Estimated by a model fitted to DFT

Co2AlSi2(0001)/Nb3Si2(100) stack
functional: ML-estimated r2SCAN+rVV10
work of separation: 3.63 J/m²

Fm-3m CoSi2(111) on P63/mmc BaAgSb(0001)
functional: ML-estimated r2SCAN+rVV10
remark: this method failed a lab check: work of separation
work of separation: 0.88 J/m²

Po(100)/SiTe2(01-11) stack
functional: ML-estimated r2SCAN+rVV10
work of separation: 0.42 J/m²

C2/m TiO(20-1) on P63/mmc Zr(10-10)
functional: ML-estimated r2SCAN+rVV10
work of separation: 2.7 J/m²

Ba3P2O8(0001)/SiO2(101) [P4_12_12] stack
functional: ML-estimated r2SCAN+rVV10
work of separation: 0.79 J/m²

MgPd(110)/CuInO2(01-12) stack
functional: ML-estimated r2SCAN+rVV10
remark: this method failed a lab check: work of separation
work of separation: 1.51 J/m²

Co2MnSi(110)/AlGaAs2(001) [zincblende (100)] stack
functional: ML-estimated r2SCAN+rVV10
remark: this method failed a lab check: work of separation
work of separation: 1.7 J/m²

PdCu3(100)/K(100) stack
functional: ML-estimated r2SCAN+rVV10
work of separation: 1.27 J/m²

HgPo(100)/TiRu(110) stack
functional: ML-estimated r2SCAN+rVV10
work of separation: 2.53 J/m²

rhombohedral LaAlO3(01-12)/HfSe3(001) stack
functional: ML-estimated r2SCAN+rVV10
work of separation: 0.37 J/m²

TiS3(001)/LaInO3(001) stack
functional: ML-estimated r2SCAN+rVV10
work of separation: 0.57 J/m²

Pm-3m BaMoO3(100) on I-42m Ag2ZnSnS4(110)
functional: ML-estimated r2SCAN+rVV10
remark: this method failed a lab check: work of separation
work of separation: 1.31 J/m²

Co(0001) deposited on scheelite-type LiYF4(112)
functional: ML-estimated r2SCAN+rVV10
remark: this method failed a lab check: a work of adhesion's change between two substrates
work of separation: 0.57 J/m²

Ca(111)/ZrPtGe(001) stack
functional: ML-estimated r2SCAN+rVV10
work of separation: 2.79 J/m²

Pm-3m RuAl(110) on P63/mcm Ti5Si3(10-10)
functional: ML-estimated r2SCAN+rVV10
work of separation: 5.01 J/m²

WC(10-10)/Fe3Si(100) stack
functional: ML-estimated r2SCAN+rVV10
work of separation: 6.47 J/m²